Values estimated by a neural network for known or invented materials

Task: estimate the ML-r2SCAN result for AgZn2GaS4 [Ama2, orthorhombic].
Answer: modulus of rigidity 27.7 GPa

Q: What does ML-r²SCAN+rVV10 with HSE06 band edges give for a Sn(100) coating on Al2SiO5(001)?
A: The n-type barrier height is 3.49 eV.

Task: estimate the ML-r2SCAN result for the NaTlPbO4 (211) surface [Imma, orthorhombic].
Answer: ionization energy 6.00 eV

Q: What does ML-r²SCAN+rVV10 give for the PuSe3 (010) surface [Cmcm, orthorhombic]?
A: The workfunction is 5.41 eV.

Q: What does ML-HSE06+SOC give for the interface of InSb0.125P0.875 with MgS0.5Se0.375Te0.125, strained to InP (001) (remark: this method failed a lab check)?
A: The conduction band discontinuity ΔEc (positive if higher in MgS0.5Se0.375Te0.125) is 0.92 eV.

Task: estimate the ML-r²SCAN+rVV10 result for monoclinic Ba3As14(010) on monoclinic Y2Si2O7(110) (remark: this method failed a lab check).
Answer: work of separation W_sep 0.49 J/m2

Task: estimate the ML-r2SCAN result for the Mo–Rh antisite pair in MoRh [Pmma, orthorhombic] (charge: 0).
Answer: energy required to interchange two atoms on nearby lattice sites 0.90 eV

Q: What does ML-r2SCAN give for BaLi2O2 [I41/amd, tetragonal] (remark: without LO-TO splitting)?
A: The top zone-centre optical mode is 624 cm-1.